Estimated by a model fitted to DFT

Compound & Method & Remark & Work of separation [J/m²] \\
\hline
Ti3AlN (110) on an In (110) substrate & ML-estimated r2SCAN+rVV10 & - & 2.9 \\
TiRe (110) on a Nb2B3 (010) substrate & ML-estimated r2SCAN+rVV10 & - & 4.6 \\
InTe (111) on an InGaO3 (0001) substrate & ML-estimated r2SCAN+rVV10 & this method failed a lab check: work of separation & 1.2 \\
Zr2Si (001) on a CoGa (110) substrate & ML-estimated r2SCAN+rVV10 & - & 3.7 \\
LaPd3 (100) on a Ni (110) substrate & ML-estimated r2SCAN+rVV10 & - & 3.4 \\
ZrC (100) on a CaCd2As2 (10-11) substrate & ML-estimated r2SCAN+rVV10 & this method failed a lab check: work of separation & 0.9 \\
P63/mmc Re(10-10) on Pnnm CaCl2(100) & ML-estimated r2SCAN+rVV10 & this method failed a lab check: work of separation & 0.7 \\
P4/nmm LiOH(001) on I-42d SiO2(001) & ML-estimated r2SCAN+rVV10 & - & 2.1 \\
Fm-3m Ni(111) on Pnnm In4Se3(010) & ML-estimated r2SCAN+rVV10 & this method failed a lab check: work of separation & 1 \\
film of Be (0001) on C (001) (diamond structure) & ML-estimated r2SCAN+rVV10 & this method failed its lab check & 3 \\
I4/mmm NbGa3(112) on Pnma CaMnO3(010) & ML-estimated r2SCAN+rVV10 & this method failed a lab check: work of separation & 2.5 \\
Pt(001) on SrO(110) (rock salt structure) & ML-estimated r2SCAN+rVV10 & this method failed a lab check: a work of adhesion's change between two substrates & 1.7 \\
Ir2Si (010) on a ScAs (100) substrate & ML-estimated r2SCAN+rVV10 & - & 2.3 \\
P4/mmm MnPd(110) on Fm-3m Mg2Sn(111) & ML-estimated r2SCAN+rVV10 & this method failed a lab check: work of separation & 1.8 \\
Ba2Nb5O9 (001) on an AlInP2 (001) [zincblende (100)] substrate & ML-estimated r2SCAN+rVV10 & this method failed a lab check: work of separation & 1.3 \\
RbCl (100) on a CaF2 (111) substrate & ML-estimated r2SCAN+rVV10 & - & 0.3 \\
P-4m2 AlInP2(100) [zincblende (110)] on Fm-3m CaF2(110) & ML-estimated r2SCAN+rVV10 & - & 1.2 \\
Hf5Te4 (110) on a LaCuO3 (10-14) substrate & ML-estimated r2SCAN+rVV10 & - & 3.3 \\
P63/mmc Cr2AlC(0001) on R-3 La4Ti3O12(0001) & ML-estimated r2SCAN+rVV10 & this method failed a lab check: work of separation & 1.7 \\
Pm-3m HfRu(100) on Pnma SrHfO3(001) & ML-estimated r2SCAN+rVV10 & this method failed a lab check: work of separation & 2.5 \\
ScCl3 (0001) on a V2O5 (001) substrate & ML-estimated r2SCAN+rVV10 & - & 0.2 \\
ZrTe (11-20) on a Ta5B6 (010) substrate & ML-estimated r2SCAN+rVV10 & - & 2.5 \\
TiRu (111) on a NbPd3 (001) substrate & ML-estimated r2SCAN+rVV10 & - & 4.7 \\
Fm-3m NdSb(100) on P63/m Si3N4(11-20) & ML-estimated r2SCAN+rVV10 & this method failed a lab check: work of separation & 1.8 \\